Approximate values: calculated results with some random noise added.

In approximate DFT-HSE06, the migration barrier (in all three dimensions) associated with Mg diffusing interstitially in cubic Y$_2$O$_3$ (Ia-3, bixbyite, doubly positive) is about 0.8 eV.
For a system consisting of the Lu$_{Hf}$-Sc$_{Hf}$ associate in monoclinic HfO$_2$ (P2$_1$/c), the approximate DFT-HSE06 binding energy (positive if they attract) (between neutral defects) is 0.7 eV.
Approximate DFT-r2SCAN puts the migration barrier (within the (0 0 1) plane) for vacancy-assisted diffusion of substitutional Fe on Al sites in AlN (triply negative, unpaired electrons: 5) at 2.29 eV.
For the free energy of segregation to grain boundaries for the Mg impurity in Pd at T = 650 K, the approximate DFT-r2SCAN value is about -0.11 eV.
Modelling the Ca$_{Al}$-v$_{Al}$ associate in AlN (remark: Ca_Al–v_Al(+1) can rearrange into a lower defect; the host may rearrange around Ca_Al–v_Al(+1); Ca_Al–v_Al can rearrange into a lower defect; v_Al can rearrange into a lower defect) with approximate DFT-r2SCAN, one finds that the binding energy (positive if they attract) (Ca_Al(0) + v_Al(+1) → Ca_Al–v_Al(+1)) is about 1.6 eV.
The approximate DFT-HSE06 data give the partition energy (inside In0.5Al0.5As less inside In0.5Ga0.5As) for an interfacial Sn impurity occupying the Al, Ga or In site in the In$_{0.5}$Al$_{0.5}$As-on-In$_{0.5}$Ga$_{0.5}$As(001) heterostructure (sheet concentration of 1.44×10¹⁴ atoms/cm²) as about 0.1 eV.
Question: For Nb migration by the vacancy mechanism in ZrO2 (P21/c, monoclinic, on Zr's site, paired with a vacancy of Zr, charge -3), what is the top of the highest hop in which the guest moves in approximate DFT-HSE06? Answer: about 3.05 eV.
Approximate PBE0 binding energy (positive if they attract) (Al_Si(0) + Si_Hf(0) → Al_Si–Si_Hf(0)) for the Al$_{Si}$-Si$_{Hf}$ associate in hafnon (HfSiO$_4$) (remark: Al_Si–Si_Hf can rearrange into a lower defect): 0.93 eV.
System: substitutional Bi on the As site at the In$_{0.5}$Al$_{0.5}$As/In$_{0.5}$Ga$_{0.5}$As(001) interface (sheet concentration of 1.44×10¹⁴ atoms/cm²); functional: approximate DFT-r2SCAN; segregation energy (from the interior of In0.5Al0.5As): -0.17 eV.
Result for C on O's site next to C on O's site in HfO2 (Pca21) (remark: a level of C_O–C_O may be missing), approximate DFT-HSE06 level, metastable transition level below conduction band (-3/-4): 2.2 eV.
With the approximate dielectric-dependent hybrid+SOC functional, the hole barrier from the first layer into the second for the β-Ga$_{1.75}$Al$_{0.25}$O$_3$–β-Ga$_{0.5}$Al$_{1.5}$O$_3$ heterointerface on a (−201) β-AlGaO$_3$ substrate (remark: this method failed a lab check: barrier for holes) works out to 0.03 eV.
If you need the migration barrier (in all three dimensions) for Ta migration by the vacancy mechanism in CoSi2 (Fm-3m, fluorite-type, on Co's site, paired with a vacancy of Co), approximate DFT-r2SCAN gives 2.89 eV.
Approximate r²SCAN+rVV10 with HSE06 band edges | Fd-3m Si(100) on P43212 ZnP2(001) | valence offset (film less substrate) | about 1.00 eV
Within approximate r²SCAN with HSE06 band edges, the hole barrier for YNi on CdZnTe2(001) (remark: this method failed its lab check) comes to 0.62 eV.
For LaOBr on WTeS (remark: this method failed a lab check: barrier for holes), the approximate r²SCAN+rVV10 with HSE06 band edges hole barrier from the lower sheet into the upper is about 2.0 eV.
The approximate DFT-r2SCAN value of the upper bound on the migration barrier (in all three dimensions) for Ni diffusing interstitially in GaN (doubly positive, unpaired electrons: 2) is 2.04 eV.
